Estimated by a model fitted to DFT

Within ML-r2SCAN, S in interstitial configuration in the +2 charge state in bixbyite Sc2O3 is found to have a migration energy of 1.68 eV.
Within estimated HSE06, the interstitial Sb atom, q = +3 in LiTaO3 (R3c) (rhombohedral) is found to have an energy barrier for diffusion (excluding formation) of 2.32 eV.
Vacancy-mediated Co diffusion in Ge (Fd-3m) (diamond-cubic, on Ge's site, paired with a vacancy of Ge, charge -2) was studied in estimated HSE06, where its migration barrier equals 0.96 eV.
C on interstitial sites, q = +2 in Cu2O (cuprite) was studied in ML-estimated r2SCAN, where its migration barrier equals 0.99 eV.
Mobile interstitial P in the -1 charge state in WS2 (P63/mmc) (bulk 2H) was studied in estimated HSE06, where its activation energy for migration equals 1.07 eV.
Interstitial vanadium diffusion in rutile GeO₂ (charge state +2) was studied in ML-estimated hybrid DFT (HSE06), where its migration barrier equals 1.14 eV.
The Sb_Zr-V_Zr pair, q = -3 in ZrO2 (P21/c) (monoclinic) was studied in ML-estimated r2SCAN, where its kinetic barrier to long-range diffusion equals 2.81 eV.
Ge on the Ga site paired with a Ga vacancy in the +2 charge state in GaSb (zinc-blende) was studied in ML-estimated r2SCAN, where its migration energy equals 1.85 eV.
Y on Cd moving with a neighbouring V_Cd, q = -1 in CdTe (zinc-blende) was studied in ML-estimated r2SCAN, where its kinetic barrier to long-range diffusion equals 1.27 eV.
Within surrogate r2SCAN, the Y_C–V_C complex in charge state +1 in SiC (F-43m) (3C) is found to have a migration enthalpy of 5.12 eV.
Within ML-predicted r2SCAN, Sc_int in charge state +1 in La2O3 (hexagonal) is found to have a migration barrier of 1.45 eV.
Within ML-HSE06, Hf in interstitial configuration carrying total charge +2 in zinc-blende ZnS is found to have a migration barrier of 1.26 eV.
Mn migration by the interstitial mechanism in ZnSe (F-43m) (zinc-blende, charge +3) was studied in estimated r2SCAN, where its migration barrier equals 0.83 eV.
Within ML-predicted HSE06, the B_Si–V_Si complex with charge -2 in Si (diamond-cubic) is found to have a hopping barrier for long-range diffusion of 1.74 eV.
Be_Ti–V_Ti pair carrying total charge -6 in anatase TiO2 was studied in ML-estimated HSE06, where its energy barrier for diffusion (excluding formation) equals 1.91 eV.
Antimony migration by the vacancy mechanism in Al2O3 (R-3c) (corundum, on Al's site, paired with a vacancy of Al, charge -1) was studied in ML-estimated r2SCAN, where its hopping barrier for long-range diffusion equals 2.79 eV.
Within ML-predicted r2SCAN, interstitial P [+1] in MoS2 (P63/mmc) (bulk 2H) is found to have a migration enthalpy of 0.82 eV.
Within surrogate r2SCAN, Te_i with charge 0 in YF3 (Pnma) (orthorhombic) is found to have a migration energy of 0.64 eV.
Within ML-estimated r2SCAN, Te_P with a neighbouring V_P, q = +2 in InP (zinc-blende) is found to have a kinetic barrier to long-range diffusion of 2.59 eV.
Within surrogate r2SCAN, the Zn interstitial in the 0 charge state in Si3N4 (P63/m) (β-phase) is found to have a migration enthalpy of 0.1 eV.
The +3 state of Fe in interstitial configuration in wurtzite ZnO was studied in ML-predicted r2SCAN, where its migration barrier equals 0.81 eV.
Within estimated r2SCAN meta-GGA, interstitial vanadium diffusion in zinc-blende gallium phosphide (charge state +1) is found to have a migration barrier of 0.99 eV.
Substitutional Hf on the Ni sublattice diffusing with a Ni vacancy in NiSi2 (Fm-3m) (fluorite-type) was studied in ML-r2SCAN, where its activation energy for migration equals 2.96 eV.
Within estimated r2SCAN, F atom at an interstitial site in TiSi2 (C54) is found to have an activation energy for migration of 0.9 eV.